Surrogate-model predictions for possibly hypothetical materials (not simulated directly)

## nickelous chloride (space group Pmc21, no. 26)
ML-r2SCAN+rVV10 results
direction-averaged phonon thermal conductivity of the isotopically pure crystal at room temperature from the Boltzmann transport equation with r2SCAN: 8 W/mK

## amorphous Si43B27Al22Ti8 oxide
ML-r²SCAN results
remark: a learned potential made the glass
total dielectric constant (electronic + ionic): 4.9

## interface of KNb0.5Sb0.5O3 with PbSnO3 on Ba0.5Pb0.5HfO3(001)
an ML model of a dielectric-dependent hybrid+SOC results
remark: this method failed a lab check
conduction band offset E_c(second layer) − E_c(first layer): -0.3 eV

## Fe2Cu2Ru2SO12 (space group P21/m, no. 11)
ML-r²SCAN results
electron band mass: 6 mₑ

## amorphous B74Ta15Pd11 oxide
ML-r2SCAN with HSE06's shift results
remark: a learned potential made the glass; this method failed a lab check
predicted Tauc optical gap: 4.6 eV

## BaNi12B (space group Fm-3c, no. 226)
ML-r²SCAN results
bulk modulus K: 153 GPa

## amorphous ZrO2–Zr3Ta interface
ML-r²SCAN results
remark: a learned potential made the glass
work of separation W_sep without relaxation: 4.2 J m-2

## TiZrZn2 (space group I41md, no. 109)
ML-r²SCAN results
predicted VBM–CBM gap: 0.0 eV

## non-crystalline aluminum germanium hafnium oxide (Ge/(Al+Ge+Hf) = 0.33, Hf/(Al+Ge+Hf) = 0.16)
ML-r2SCAN+rVV10 results
remark: a learned potential made the glass
tensile modulus: 125 GPa

## amorphous Sc0.9Ho0.1O1.29N0.14 in contact with GaN
ML-r2SCAN with hybrid band edges results
remark: a learned potential made the glass; this method failed a lab check; 4f levels left out
ΔE_c (insulator relative to the semiconductor): 1.5 eV

## Sc3Ti2Mn3VSe10 (space group C2, no. 5)
ML-HSE results
predicted VBM–CBM gap: 1.3 eV

## Rh4S (space group P-421c)
ML-r²SCAN results
resistivity ρ at 300 K: 70 uOhm cm

## non-crystalline ITZO (Sn:In:Zn = 49:28:23)
ML-r2SCAN+rVV10 results
remark: a learned potential made the glass
mass density ρ_m: 6.5 g cm⁻³

## Mg3Ge3V2O12 (space group C2/c)
ML-r2SCAN+U results
electron band mass: 23 mₑ

## non-crystalline tantalum bismuth titanium oxide (Bi/(Ta+Bi+Ti) = 0.34, Ti/(Ta+Bi+Ti) = 0.05)
ML-r2SCAN+rVV10 results
remark: a learned potential made the glass
mass density ρ_m: 8.0 g cm⁻³

## La2CoC4(110) (space group Ibam, no. 72)
ML-r²SCAN results
work function Φ: 2.4 eV